| crystal | functional | ΦBn [eV] |
|---|---|---|
| Sr(111)/LaOBr(001) stack | ML-r2SCAN+rVV10 with HSE06 band edges | 0.42 |
| Al3Sc(111)/SnO2(101) stack | ML-r2SCAN+rVV10 with HSE06 band edges | -0.39 |
| Au(111) on SnO(001) (litharge structure) | ML-r2SCAN+rVV10 with HSE06 band edges | -0.30 |
| Ru(0001)/PbWO4(001) stack | ML-r2SCAN+rVV10 with HSE06 band edges | 1.62 |
| Ru(0001)/LaInO3(001) stack | ML-r2SCAN+rVV10 with HSE06 band edges | 1.49 |
| Mo(110)/ZnF2(110) stack | ML-r2SCAN+rVV10 with HSE06 band edges | 1.56 |
| Ag(001)/SrMoO4(112) stack | ML-r2SCAN+rVV10 with HSE06 band edges | 0.98 |
| Sb(0001)/Sr-terminated SrSnO3(010) stack | ML-r2SCAN+rVV10 with HSE06 band edges | 1.47 |